Estimated by a model fitted to DFT

| Formula | Theory | Remark | Work of separation W_sep [J/m^2] |
|---|---|---|---|
| β-ZrMo2O8(001) covered by orthorhombic Sb2Se3(100) | ML-predicted r2SCAN+rVV10 | - | 0.27 |
| Im-3m Nb(110) on Pm-3n Nb3Te(110) | ML-predicted r2SCAN+rVV10 | - | 4.42 |
| ε-Ni3N(0001) covered by cubic RuAl(100) | ML-predicted r2SCAN+rVV10 | - | 4.5 |
| NiAl(110)–Nb2C(01−11) interface | ML-predicted r2SCAN+rVV10 | this method has passed no lab check, and failed one on pairs that react | 3.24 |
| Pnnm FeP2(010) on R-3c TeO3(0001) | ML-predicted r2SCAN+rVV10 | - | 3.62 |
| orthorhombic Mo2C(101) covered by cubic VN(100) | ML-predicted r2SCAN+rVV10 | - | 3.27 |
| trigonal TiSe2(0001) covered by orthorhombic HfSi2(001) | ML-predicted r2SCAN+rVV10 | - | 0.82 |
| rhombohedral BaSnF6(01-12) covered by α-Al(111) | ML-predicted r2SCAN+rVV10 | this method failed a lab check: work of separation | 0.51 |
| tetragonal BaTe3(001) covered by tetragonal ZrS(001) | ML-predicted r2SCAN+rVV10 | this method failed a lab check: work of separation | 0.48 |
| hexagonal Hf(0001) covered by orthorhombic ScGe(111) | ML-predicted r2SCAN+rVV10 | - | 3.12 |
| I4/mmm Pa(101) on P42/mcm AgTaF6(001) | ML-predicted r2SCAN+rVV10 | this method failed a lab check: work of separation | 1.79 |
| cubic ScAl3(111) covered by rhombohedral HgIn(01-12) | ML-predicted r2SCAN+rVV10 | - | 1.66 |
| cubic GaN(110) covered by cubic LaRu2(100) | ML-predicted r2SCAN+rVV10 | this method failed a lab check: work of separation | 2.53 |
| P4/mmm TiAl(001) on I4mm Pb2ZrTiO6(110) [perovskite (100)] | ML-predicted r2SCAN+rVV10 | this method failed a lab check: work of separation | 3.42 |
| cubic K2PtCl6(110) covered by hexagonal NbAu2(10-10) | ML-predicted r2SCAN+rVV10 | this method failed a lab check: work of separation | 1.89 |
| rhombohedral B6P(10-11) covered by face-centered cubic Au(110) | ML-predicted r2SCAN+rVV10 | this method failed a lab check: work of separation | 3.75 |